Properties predicted by machine learning (not calculations).

With ML-r2SCAN, we obtain for PdCu2O4 (Cmmm) a static dielectric constant of 11.
With ML-PBEsol, we obtain for Cd2InTaO6 (P21/c) a static dielectric constant of 39.
With ML-r2SCAN, we obtain for Cu₂MgO₄ (I4₁/a) a static dielectric constant of 16.
Calculations on Ac₃Cr₆BrO₁₂F₂ (Cmcm) with ML-r2SCAN yield a static dielectric constant of 14.
With ML-r2SCAN and r2SCAN+rVV10, we obtain for LaInCl₄ (Pnma) a static dielectric constant of 16.
Calculations on CaMnZnP2 (P21/c) with ML-r2SCAN and r2SCAN+rVV10 yield a static dielectric constant of 17.
With ML-r2SCAN and r2SCAN+rVV10, we obtain for In₂PoSe₅ (P1) a static dielectric constant of 19.
Calculations on Ba₂LaNbSe₂O₁₀ (I4₁22) with ML-r2SCANh yield a static dielectric constant of 13.
Calculations on KSc₂TaO₆ (R3̄) with ML-PBE0 yield a static dielectric constant of 13.
Calculations on BaSrBiInO₆ (Pc) with ML-r2SCAN yield a static dielectric constant of 19.
With ML-r2SCAN+rVV10, we obtain for ZnHgSe₂ (Pmn2₁) a static dielectric constant of 16.
Calculations on C₉H₁₁AlO₂S (P31m) with ML-r2SCAN yield a static dielectric constant of 3.6.
With ML-r2SCAN, we obtain for ZnTm₃InGa₄TiO₁₅ (P2₁) a static dielectric constant of 19.
With ML-r2SCAN and r2SCAN+rVV10, we obtain for Cs₃BP₂ (C2/c) a static dielectric constant of 8.
Calculations on LiAlTeCl (I2₁2₁2₁) with ML-r2SCAN yield a static dielectric constant of 7.
Calculations on Ag₂Ga₂SeS₃ (C2) with ML-r2SCAN and r2SCAN+rVV10 yield a static dielectric constant of 9.
Calculations on Na₆Fe₃(PO₄)₄ (I4̄3d) with ML-r2SCAN+U and HSE06 yield a static dielectric constant of 9.
With ML-HSEsol, we obtain for CdGaPSe (P1) a static dielectric constant of 11.
Calculations on Zn₃Zr₂O₇ (Cmc2₁) with ML-r2SCAN yield a static dielectric constant of 29.
With ML-r2SCAN+U and HSE06, we obtain for MnMgV₄O₁₂ (C2) a static dielectric constant of 9.
With ML-r2SCAN, we obtain for Fr₂ReH₉ (P6̄2m) a static dielectric constant of 7.
With ML-r2SCAN+rVV10 and HSE06, we obtain for C₁₃H₁₆F₃NO (P1̄) a static dielectric constant of 3.6.
Calculations on Sr₂CdP₂ (Cmc2₁) with ML-r2SCAN and r2SCAN+rVV10 yield a static dielectric constant of 15.
With ML-r2SCAN and r2SCAN+rVV10, we obtain for SrAg₂SiSe₄ (R3m) a static dielectric constant of 12.
Calculations on LiNiTiNbO₆ (Pc) with ML-HSE06 yield a static dielectric constant of 30.
Calculations on CoFeF₆ (P1̄) with ML-r2SCAN+U and HSE06 yield a static dielectric constant of 8.
Calculations on Sr2GaTaO6 (I4/m) with ML-r2SCAN yield a static dielectric constant of 26.
Calculations on BiAu₅S₄ (P1̄) with ML-r2SCAN yield a static dielectric constant of 18.
Calculations on Rb₂EuF₅ (Pnma) with ML-r2SCAN0 yield a static dielectric constant of 7.
Calculations on BaCa₂La₆O₁₂ (P6̄) with ML-r2SCAN yield a static dielectric constant of 30.
Calculations on ZnS2O7 (P-1) with ML-r2SCAN yield a static dielectric constant of 5.7.
With ML-r2SCAN, we obtain for CaBi₂HfO₆ (R3) a static dielectric constant of 32.